Predictions of a model fitted to DFT (not calculations)

| Compound | Space group | Theory | Formation energy per atom [eV per atom] |
|---|---|---|---|
| Ti4RuZn3 | #123 | ML-DFT (r2SCAN) | -0.37 |
| ZnScGaTiO6 | #10 | ML-DFT (r2SCAN) | -2.79 |
| Ca2CuGe3 | Pmm2 | ML-DFT (r2SCAN) | -0.53 |
| LaZnO2 | #99 | ML-DFT (r2SCAN) | -2.55 |
| CaCu2P2O8 | #14 | ML-r²SCAN+U | -2.27 |
| Fe2Te | P-3m1 | ML-DFT (LDA) | 0.06 |
| C16H12O2S2 | #14 | ML-r²SCAN+rVV10 | -0.07 |
| LiHgTlS | #216 | ML-r²SCAN+rVV10 | -0.58 |